Estimated by a model fitted to DFT

Within ML-r2SCAN+rVV10, P63/mmc TiSe(10-10) on Fddd RuAl2(111) (remark: this method failed a lab check: work of separation) is found to have a work of separation of 1.31 J/m².
R-3c Al2O3(01-12) with a Pm-3m TbHg(110) overlayer was studied in ML-r2SCAN+rVV10 (remark: this method failed a lab check: work of separation), where its work of separation equals 1.61 J/m².
Within ML-r2SCAN+rVV10, Cmce KO(111) with a Fm-3m ZrN(100) overlayer (remark: this method failed a lab check: work of separation) is found to have a work of separation of 0.38 J/m².
P2/c ScNbO4(010) with a C2/c Ta6S(10-1) overlayer was studied in ML-r2SCAN+rVV10 (remark: this method failed a lab check: work of separation), where its work of separation equals 1.81 J/m².
Fm-3m Al(100) on Pm-3m ScRh3(111) was studied in ML-r2SCAN+rVV10, where its work of separation equals 4.22 J/m².
Within ML-r2SCAN+rVV10, R-3m BaSiF6(10-10) with a P2_1/c TaON(100) overlayer is found to have a work of separation of 0.78 J/m².
P4/mmm BaNb7O9(001) on Fm-3m Al(100) was studied in ML-r2SCAN+rVV10, where its work of separation equals 1.15 J/m².
P-3m1 CaMg2Sb2(0001) with an Im-3m W(100) overlayer was studied in ML-r2SCAN+rVV10 (remark: this method failed a lab check: work of separation), where its work of separation equals 2.43 J/m².
Within ML-r2SCAN+rVV10, Fd-3m YNi2(100) on Pm-3m Sr3SnO(100) is found to have a work of separation of 2.34 J/m².
Within ML-r2SCAN+rVV10, Fm-3m PbS(100) with a Fd-3m Pd13Te3(100) overlayer (remark: this method failed a lab check: work of separation) is found to have a work of separation of 1.44 J/m².
Fm-3m Ir(111) with an I4/mcm Mo2B(211) overlayer was studied in ML-r2SCAN+rVV10, where its work of separation equals 5.71 J/m².
Pnma BaH2(001) with a C2/m CuAl(10-1) overlayer was studied in ML-r2SCAN+rVV10 (remark: this method failed a lab check: work of separation), where its work of separation equals 1.2 J/m².
F-43m BeS(110) with a Pm-3m Pd3Sn(110) overlayer was studied in ML-r2SCAN+rVV10 (remark: this method failed a lab check: work of separation), where its work of separation equals 1.3 J/m².
Within ML-r2SCAN+rVV10, P6_3mc ZnO(10-10) with an I4/mcm Fe2B(001) overlayer (remark: this method failed a lab check: work of separation) is found to have a work of separation of 1.73 J/m².
Within ML-r2SCAN+rVV10, P-31m SrSb2O6(10-11) with a P4_2/mnm GeO2(100) overlayer is found to have a work of separation of 0.82 J/m².
the Ir(111)/B-terminated AlB2(0001) interface was studied in ML-r2SCAN+rVV10 (remark: this method has passed no lab check, and failed one on pairs that react), where its work of separation equals 3.72 J/m².
Within ML-r2SCAN+rVV10, Mg(0001) on Y2Si2O7(110) (thortveitite structure) (remark: this method failed a lab check: a work of adhesion's change between two substrates) is found to have a work of separation of 0.82 J/m².
Pm-3m TiTc(100) with a P4/mbm Ta3B2(110) overlayer was studied in ML-r2SCAN+rVV10, where its work of separation equals 5.64 J/m².
P6_3/mmc K3As(0001) with a Pnma SrZnO2(100) overlayer was studied in ML-r2SCAN+rVV10, where its work of separation equals 1.07 J/m².
R-3m KPrO2(10-14) with a P6_3/mmc Sm(0001) overlayer was studied in ML-r2SCAN+rVV10 (remark: this method failed a lab check: work of separation), where its work of separation equals 0.7 J/m².
Within ML-r2SCAN+rVV10, P6_3/mmc VP(10-10) with a Pm-3m TiRe(100) overlayer is found to have a work of separation of 4.59 J/m².
P21/m Nb2Se3(10-1) on F-43m GaAs(110) was studied in ML-r2SCAN+rVV10 (remark: this method failed a lab check: work of separation), where its work of separation equals 0.35 J/m².
Fm-3m ScB12(111) with a Fm-3m Ni(111) overlayer was studied in ML-r2SCAN+rVV10, where its work of separation equals 5.52 J/m².
Within ML-r2SCAN+rVV10, Pmn21 TaIrTe4(001) on P4/nmm CuMnAs(100) is found to have a work of separation of 0.9 J/m².